Neural-network predictions for materials that may not exist.

| formula | symmetry | theory | remark | highest phonon wavenumber at q = 0 (without LO–TO splitting) [cm⁻¹] |
|---|---|---|---|---|
| C₇H₁₄ClNO₂ | P2₁/m | ML-r2SCAN meta-GGA | without LO-TO splitting | 3306 |
| NaLiCdSiSe₄ | Pm | ML-r2SCAN+rVV10 | without LO-TO splitting | 470 |
| Na₂CdI₄ | I4̄2m | ML-r2SCAN+rVV10 | without LO-TO splitting | 177 |
| Ba₆Ir₃O | Cmc2₁ | ML-r2SCAN+rVV10 | without LO-TO splitting | 270 |
| Nd₄O₃Br₆ | Pnc2 | ML-r2SCAN+rVV10 | without LO-TO splitting | 531 |
| BiNiO₂F | P2₁/m | ML-r2SCAN+rVV10 | without LO-TO splitting | 607 |
| Sc₂Si₄O₁₁ | C2 | ML-r2SCAN meta-GGA | without LO-TO splitting | 1160 |
| Al₂Bi₄Cl₃O₇F | P1̄ | ML-r2SCAN meta-GGA | without LO-TO splitting | 773 |
| Bi₃SbO₇ | P1̄ | ML-r2SCAN meta-GGA | without LO-TO splitting | 738 |
| Rb₆TaNbS₈ | P4̄m2 | ML-r2SCAN+rVV10 | without LO-TO splitting | 455 |
| Sr₆Mg₅In | Cmmm | ML-r2SCAN meta-GGA | without LO-TO splitting | 195 |
| GaAl₄P₅ | Imm2 | ML-r2SCAN meta-GGA | without LO-TO splitting | 460 |
| FrReO₄ | Cmc2₁ | ML-PBE0 | without LO-TO splitting | 1008 |
| Na₂CsCrF₆ | Pna2₁ | ML-r2SCAN+U | without LO-TO splitting | 583 |
| MgNi₄O₈ | Imm2 | ML-r2SCAN+U | without LO-TO splitting | 714 |
| Cs₄Sr₇Cr₈NiF₄₄ | I4/mmm | ML-r2SCAN+U | without LO-TO splitting | 631 |
| B | R3̄m | ML-r2SCAN meta-GGA | without LO-TO splitting | 1209 |
| LiCrO₂ | P3̄m1 | ML-r2SCAN meta-GGA | without LO-TO splitting | 622 |
| Mg₃MoN₄ | Fmm2 | ML-r2SCAN meta-GGA | without LO-TO splitting | 842 |
| NiTeO₄ | P4̄2₁m | ML-r2SCAN meta-GGA | without LO-TO splitting | 784 |
| AgInSe₂ | I4̄2d | ML-r2SCAN+rVV10 | without LO-TO splitting | 212 |
| BaSrPdO3 | Amm2 | ML-r2SCAN+U | without LO-TO splitting | 579 |
| La4Zr4SeS7N4 | Pnma | ML-r2SCAN meta-GGA | without LO-TO splitting | 679 |
| Zr₃BeO | Cmcm | ML-r2SCAN meta-GGA | without LO-TO splitting | 541 |
| Cr₃Hg₄Ge₃Se₅ | C2/m | ML-r2SCAN meta-GGA | without LO-TO splitting | 274 |
| SrSiW₂S₂O₁₃ | Cmc2₁ | ML-r2SCAN meta-GGA | without LO-TO splitting | 1215 |
| BaSrLaBiSe2N2 | Pca21 | ML-r2SCAN meta-GGA | without LO-TO splitting | 602 |
| MgAlBSe₄ | I4̄ | ML-r2SCAN+rVV10 | without LO-TO splitting | 531 |
| ScGa₂AlO₆ | C2/c | ML-r2SCAN meta-GGA | without LO-TO splitting | 779 |
| Sr₄ZnY₂O₆Se₂ | P4̄m2 | ML-r2SCAN meta-GGA | without LO-TO splitting | 569 |
| SbAs3S6 | P21/m | ML-r2SCAN+rVV10 | without LO-TO splitting | 376 |
| Co3SeS5 | P21 | ML-r2SCAN meta-GGA | without LO-TO splitting | 398 |